Machine-learning estimates, not calculations

estimated r²SCAN+rVV10 predicts that face-centered cubic Au (111)/WC-type ZrTe (10-11) has an ideal work of separation (W_sep) of 2.4 J/m².